amorphous Ge45Sb9Te29Se17 by ML-r2SCAN with HSE06's shift (remark: a learned potential made the glass; this method failed a lab check) => estimated Tauc optical gap 0.45 eV
glassy Sb-Ga-Nb (28 at.% Ga and 28 at.% Nb, balance Sb) by ML-r2SCAN with HSE06's shift (remark: a learned potential made the glass; this method failed a lab check) => estimated Tauc optical gap 1.47 eV
glassy Sb-W-S (20 at.% W and 9 at.% S, balance Sb) by ML-r2SCAN with HSE06's shift (remark: a learned potential made the glass; this method failed a lab check) => estimated Tauc optical gap 0.77 eV
glassy Te-As-Sb (18 at.% As and 12 at.% Sb, balance Te) by ML-r2SCAN with HSE06's shift (remark: a learned potential made the glass; this method failed a lab check) => estimated Tauc optical gap 0.57 eV
glassy Se-Sb-Ge (23 at.% Sb and 19 at.% Ge, balance Se) by ML-r2SCAN with HSE06's shift (remark: a learned potential made the glass; this method failed a lab check) => estimated Tauc optical gap 1.30 eV
amorphous Lu88Al12 oxide by ML-r2SCAN with HSE06's shift (remark: a learned potential made the glass; this method failed a lab check) => estimated Tauc optical gap 5.06 eV
amorphous Ge33As34Te24Se9 by ML-r2SCAN with HSE06's shift (remark: a learned potential made the glass; this method failed a lab check) => estimated Tauc optical gap 0.57 eV
glassy Ge-S-Ga (36 at.% S and 25 at.% Ga, balance Ge) by ML-r2SCAN with HSE06's shift (remark: a learned potential made the glass; this method failed a lab check) => estimated Tauc optical gap 0.86 eV
glassy Si-La-B-O (cation ratio Si:La:B = 49:34:17) by ML-r2SCAN with HSE06's shift (remark: a learned potential made the glass; this method failed a lab check) => estimated Tauc optical gap 6.49 eV
glassy Al-Si-P-O (cation ratio Al:Si:P = 74:23:3) by ML-r2SCAN with HSE06's shift (remark: a learned potential made the glass; this method failed a lab check) => estimated Tauc optical gap 5.96 eV
glassy P-Al-Mg-O (cation ratio P:Al:Mg = 39:33:28) by ML-r2SCAN with HSE06's shift (remark: a learned potential made the glass; this method failed a lab check) => estimated Tauc optical gap 6.54 eV
amorphous Al56Hf44 oxynitride with 16% N by ML-r2SCAN with HSE06's shift (remark: a learned potential made the glass; this method failed a lab check) => estimated Tauc optical gap 4.51 eV
glassy Lu-La-Al-Pb-O (cation ratio Lu:La:Al:Pb = 50:39:6:5) by ML-r2SCAN with HSE06's shift (remark: a learned potential made the glass; this method failed a lab check) => estimated Tauc optical gap 4.12 eV
glassy Si-B-Ti-Al-O (cation ratio Si:B:Ti:Al = 57:18:13:12) by ML-r2SCAN with HSE06's shift (remark: a learned potential made the glass; this method failed a lab check) => estimated Tauc optical gap 4.77 eV
glassy Sc-Zr-O (cation ratio Sc:Zr = 91:9) by ML-r2SCAN with HSE06's shift (remark: a learned potential made the glass; this method failed a lab check) => estimated Tauc optical gap 5.31 eV
amorphous Hf81Ba16Al3 oxynitride with 6% N by ML-r2SCAN with HSE06's shift (remark: a learned potential made the glass; this method failed a lab check) => estimated Tauc optical gap 4.64 eV
amorphous Ti55Y45 oxide by ML-r2SCAN with HSE06's shift (remark: a learned potential made the glass; this method failed a lab check) => estimated Tauc optical gap 4.34 eV
glassy Zr-P-O (cation ratio Zr:P = 82:18) by ML-r2SCAN with HSE06's shift (remark: a learned potential made the glass; this method failed a lab check) => estimated Tauc optical gap 5.20 eV
glassy Si22.1B14.7O56.8N6.3 by ML-r2SCAN with HSE06's shift (remark: a learned potential made the glass; this method failed a lab check) => estimated Tauc optical gap 6.36 eV
amorphous Nb74Zr26 oxynitride with 41% N by ML-r2SCAN with HSE06's shift (remark: a learned potential made the glass; this method failed a lab check) => estimated Tauc optical gap 2.98 eV
glassy Ti-Zr-In-O (cation ratio Ti:Zr:In = 85:8:7) by ML-r2SCAN with HSE06's shift (remark: a learned potential made the glass; this method failed a lab check) => estimated Tauc optical gap 4.01 eV
glassy Ge-Sb-Bi (46 at.% Sb and 6 at.% Bi, balance Ge) by ML-r2SCAN with HSE06's shift (remark: a learned potential made the glass; this method failed a lab check) => estimated Tauc optical gap 0.27 eV
glassy Zr-La-Ga-O (cation ratio Zr:La:Ga = 49:44:7) by ML-r2SCAN with HSE06's shift (remark: a learned potential made the glass; this method failed a lab check) => estimated Tauc optical gap 5.22 eV
glassy Ta-Ge-La-O (cation ratio Ta:Ge:La = 78:16:6) by ML-r2SCAN with HSE06's shift (remark: a learned potential made the glass; this method failed a lab check) => estimated Tauc optical gap 4.79 eV